| crystal | symmetry | case | functional | remark | charge-state transition level (0/-) referenced to the VBM [eV] |
|---|---|---|---|---|---|
| SrTaF7 | P21/m | Mn-for-Ta substitution | ML-DD-RSH-CAM | further charges may be stable | 3.45 |
| elemental phosphorus | Cmce | O substitutional | ML-HSE06 | further charges may be stable | 0.07 |
| barylite-1O (BaBe2Si2O7) | - | Li-for-Be substitution | ML-r2SCAN with HSE06 band edges | further charges may be stable | 1.82 |
| Zr3GeO8 | I-42m | vacancy on the Zr sublattice | ML-r2SCAN with HSE06 band edges | further charges may be stable | 1.70 |